* CuTe (001) on Pd<sub>3</sub>P<sub>2</sub>S<sub>8</sub> (0001): ML-r2SCAN+rVV10 with HSE06 band edges (remark: this method failed a lab check) n-type SBH 0.6 eV
* I4/mmm WSi2(110) on P42/mbc PdSe(110): ML-r2SCAN+rVV10 with HSE06 band edges (remark: this method failed a lab check) n-type SBH 0.1 eV
* TaP (001) on AlN (11-20), coincidence cell 2: ML-r2SCAN+rVV10 with HSE06 band edges (remark: this method failed a lab check) n-type SBH 2.5 eV
* Ti<sub>2</sub>Se (010) on RbTmO<sub>2</sub> (0001): ML-r2SCAN+rVV10 with HSE06 band edges (remark: this method failed a lab check; 4f levels left out) n-type SBH 4.4 eV
* YCu<sub>5</sub> (10-10) on AlInN<sub>2</sub> (100) [wurtzite (11-20)]: ML-r2SCAN+rVV10 with HSE06 band edges (remark: this method failed a lab check) n-type SBH 0.6 eV
* SrPd<sub>5</sub> (0001) on InNbO<sub>4</sub> (010): ML-r2SCAN+rVV10 with HSE06 band edges (remark: this method failed a lab check) n-type SBH 1.6 eV
* TiRu (100) on Y<sub>2</sub>Si<sub>2</sub>O<sub>7</sub> (010): ML-r2SCAN+rVV10 with HSE06 band edges (remark: this method failed a lab check) n-type SBH 1.8 eV
* Nb (110) on Ba<sub>2</sub>BiSbO<sub>6</sub> (11-20): ML-r2SCAN+rVV10 with HSE06 band edges (remark: this method failed a lab check) n-type SBH 0.7 eV
* P63/mmc CuS(0001) on R-3m CuAlO2(11-20), fit 3: ML-r2SCAN+rVV10 with HSE06 band edges (remark: this method failed a lab check) n-type SBH 1.7 eV
* NiSb (10-10) on hexagonal BeSe (10-10): ML-r2SCAN+rVV10 with HSE06 band edges (remark: this method failed a lab check) n-type SBH 2.3 eV
* rock-salt NbN (100) on AlN (10-10), coincidence cell 2: ML-r2SCAN+rVV10 with HSE06 band edges (remark: this method failed a lab check) n-type SBH 2.7 eV
* Al (100) on RuSb<sub>2</sub> (101): ML-r2SCAN+rVV10 with HSE06 band edges (remark: this method failed a lab check) n-type SBH 0.2 eV